Estimated by a model fitted to DFT

Calculations on Ni on Si's site next to interstitial F in 3C-SiC in F-43m with ML-estimated hybrid DFT (HSE06) yield a binding energy E_b for Ni_Si⁻¹ + Fᵢ⁻¹ -> (Ni_Si–Fᵢ)⁻² (isolated defects minus complex) of 0.04 eV.
Calculations on vanadium at an interstitial site complexed with germanium incorporated on the gallium sublattice in wurtzite gallium mononitride with estimated hybrid DFT (HSE06) yield a binding energy E_b for Ge_Ga⁺¹ + vanadiumᵢ⁺¹ -> (Ge_Ga–vanadiumᵢ)⁺² (isolated defects minus complex) of -0.37 eV.
With surrogate hybrid DFT (HSE06), we obtain for copper at an interstitial site complexed with strontium incorporated on the lanthanum sublattice (Cuᵢ–Sr_La) in A-type lanthanum(III) oxide a binding energy E_b for Sr_La⁻¹ + Cuᵢ⁺² -> (Sr_La–Cuᵢ)⁺¹ (isolated defects minus complex) of 0.48 eV.
With ML-hybrid DFT (HSE06), we obtain for arsenic incorporated on the silicon sublattice complexed with arsenic incorporated on the oxygen sublattice (AsSi–AsO) in alpha-quartz silicon(IV) oxide a binding energy E_b for As_O⁺² + As_Si⁺¹ -> (As_O–As_Si)⁺³ (isolated defects minus complex) of 0.2 eV.
Calculations on copper at an interstitial site complexed with strontium incorporated on the aluminum sublattice (Cuᵢ–Sr_Al) in α-aluminium oxide with estimated hybrid DFT (HSE06) yield a binding energy E_b for Fermi energy at the valence band edge (isolated defects minus complex) of -0.37 eV.
With surrogate hybrid DFT (HSE06), we obtain for a vacant nitrogen site complexed with manganese incorporated on the aluminum sublattice (VN–MnAl) in wurtzite aluminium nitride in P6₃mc a binding energy E_b for Mn_Al⁻¹ + Va_N⁻¹ -> (Mn_Al–Va_N)⁻² (isolated defects minus complex) of 1.08 eV.
Calculations on manganese at an interstitial site complexed with titanium incorporated on the gallium sublattice (Mnᵢ–Ti_Ga) in monoclinic gallia with ML-estimated hybrid DFT (HSE06) yield a binding energy E_b for neutral pair from neutral constituents (isolated defects minus complex) of 0.2 eV.
Calculations on Ag on Ge's site next to interstitial C in diamond-cubic Ge in Fd-3m with surrogate hybrid DFT (HSE06) yield a binding energy E_b for neutral pair from neutral constituents (isolated defects minus complex) of 1.27 eV.
Calculations on a vacant indium site complexed with niobium incorporated on the zinc sublattice (VIn–NbZn) in indium gallium zinc oxide in P2/m (alloy in an ordered configuration) with surrogate hybrid DFT (HSE06) yield a binding energy E_b for Fermi energy at the valence band edge (isolated defects minus complex) of 0.23 eV.
Calculations on Si on O's site next to interstitial F in monoclinic HfO2 in P21/c with ML-hybrid DFT (HSE06) yield a binding energy E_b for Fermi energy at mid-gap (isolated defects minus complex) of 2.27 eV.
With estimated hybrid DFT (HSE06), we obtain for potassium at an interstitial site complexed with phosphorus at a substitutional site (Kᵢ–P_C) in cubic diamond (carbon) a binding energy E_b for P_C⁰ + Kᵢ⁺¹ -> (P_C–Kᵢ)⁺¹ (isolated defects minus complex) of 0.08 eV.
Calculations on nitrogen at an interstitial site complexed with tin incorporated on the zirconium sublattice (Nᵢ–Sn_Zr) in monoclinic zirconium oxide in P2₁/c with ML-predicted hybrid DFT (HSE06) yield a binding energy E_b for Sn_Zr⁰ + Nᵢ⁺¹ -> (Sn_Zr–Nᵢ)⁺¹ (isolated defects minus complex) of 0.31 eV.
With surrogate hybrid DFT (HSE06), we obtain for fluorine at an interstitial site complexed with zirconium incorporated on the magnesium sublattice (Fᵢ–Zr_Mg) in periclase (magnesium monoxide) a binding energy E_b for Fermi energy at mid-gap (isolated defects minus complex) of 1.17 eV.
With estimated hybrid DFT (HSE06), we obtain for fluorine incorporated on the arsenic sublattice complexed with carbon incorporated on the arsenic sublattice (FAs–CAs) in B3 aluminium arsenide a binding energy E_b for C_As⁻¹ + F_As⁺¹ -> (C_As–F_As)⁰ (isolated defects minus complex) of 0.46 eV.
Calculations on hydrogen at an interstitial site complexed with carbon incorporated on the oxygen sublattice (Hᵢ–C_O) in zincite (zinc monoxide) with surrogate hybrid DFT (HSE06) yield a binding energy E_b for C_O⁻¹ + Hᵢ⁺¹ -> (C_O–Hᵢ)⁰ (isolated defects minus complex) of 1.47 eV.
With estimated hybrid DFT (HSE06), we obtain for rhenium incorporated on the indium sublattice complexed with magnesium incorporated on the indium sublattice (ReIn–MgIn) in ZB indium monophosphide a binding energy E_b for Mg_In⁻¹ + Re_In⁺² -> (Mg_In–Re_In)⁺¹ (isolated defects minus complex) of 0.56 eV.
Calculations on strontium incorporated on the gallium sublattice complexed with magnesium incorporated on the gallium sublattice (SrGa–MgGa) in cubic gallium monoarsenide with estimated hybrid DFT (HSE06) yield a binding energy E_b for Mg_Ga⁻¹ + Sr_Ga⁺¹ -> (Mg_Ga–Sr_Ga)⁰ (isolated defects minus complex) of 0.38 eV.
Calculations on S on O's site next to interstitial Cr in rutile SnO2 in P42/mnm with estimated hybrid DFT (HSE06) yield a binding energy E_b for S_O⁰ + Crᵢ⁰ -> (S_O–Crᵢ)⁰ (isolated defects minus complex) of 0.32 eV.
With surrogate hybrid DFT (HSE06), we obtain for iron at an interstitial site complexed with phosphorus at a substitutional site (Feᵢ–P_Si) in c-elemental silicon a binding energy E_b for Fermi energy at the valence band edge (isolated defects minus complex) of -0.47 eV.
Calculations on Mn on B's site next to interstitial Ni in h-BN in P63/mmc with surrogate hybrid DFT (HSE06) yield a binding energy E_b for Mn_B⁰ + Niᵢ⁰ -> (Mn_B–Niᵢ)⁰ (isolated defects minus complex) of 2.02 eV.
With ML-hybrid DFT (HSE06), we obtain for titanium incorporated on the tungsten sublattice complexed with molybdenum incorporated on the tungsten sublattice (TiW–MoW) in 2H-tungsten(IV) selenide a binding energy E_b for Mo_W⁰ + Ti_W⁻² -> (Mo_W–Ti_W)⁻² (isolated defects minus complex) of -0.19 eV.
With estimated hybrid DFT (HSE06), we obtain for Ga on Si's site next to Hf on Si's site in beta-Si3N4 in P63/m a binding energy E_b for neutral pair from neutral constituents (isolated defects minus complex) of 0.08 eV.
With ML-predicted hybrid DFT (HSE06), we obtain for W on Be's site next to interstitial Cu in wurtzite BeO in P63mc a binding energy E_b for W_Be⁺³ + Cuᵢ⁺² -> (W_Be–Cuᵢ)⁺⁵ (isolated defects minus complex) of -2.88 eV.
With estimated hybrid DFT (HSE06), we obtain for sodium at an interstitial site complexed with germanium incorporated on the titanium sublattice (Naᵢ–Ge_Ti) in anatase titanium(IV) oxide a binding energy E_b for Fermi energy at mid-gap (isolated defects minus complex) of 0.11 eV.
With surrogate hybrid DFT (HSE06), we obtain for nickel at an interstitial site complexed with beryllium at an interstitial site (Niᵢ–Beᵢ) in zinc-blende ZnS in F4̄3m a binding energy E_b for Beᵢ⁺² + Niᵢ⁺¹ -> (Beᵢ–Niᵢ)⁺³ (isolated defects minus complex) of -0.86 eV.
With ML-estimated hybrid DFT (HSE06), we obtain for a vacant gallium site complexed with titanium incorporated on the gallium sublattice (VGa–TiGa) in zinc-blende gallium(III) antimonide a binding energy E_b for Ti_Ga⁺¹ + Va_Ga⁻¹ -> (Ti_Ga–Va_Ga)⁰ (isolated defects minus complex) of 0.4 eV.
With ML-estimated hybrid DFT (HSE06), we obtain for vanadium at an interstitial site complexed with iodine incorporated on the oxygen sublattice in zircon-type ZrSiO₄ a binding energy E_b for I_O⁺¹ + vanadiumᵢ⁺¹ -> (I_O–vanadiumᵢ)⁺² (isolated defects minus complex) of 0.08 eV.
With ML-hybrid DFT (HSE06), we obtain for nitrogen at an interstitial site complexed with selenium incorporated on the oxygen sublattice (Nᵢ–Se_O) in rhombohedral lanthanum aluminum oxide a binding energy E_b for Fermi energy at the conduction band edge (isolated defects minus complex) of 0.07 eV.
With ML-estimated hybrid DFT (HSE06), we obtain for Hf on Sr's site next to Te on O's site in tetragonal SrTiO3 in I4/mcm a binding energy E_b for Fermi level at the host's own trapped hole's level (isolated defects minus complex) of 0.04 eV.
With ML-estimated hybrid DFT (HSE06), we obtain for Be on Ge's site next to a vacancy of Ge in zinc-blende SiGe in F-43m (an ordered alloy) a binding energy E_b for Fermi energy at mid-gap (isolated defects minus complex) of 0.31 eV.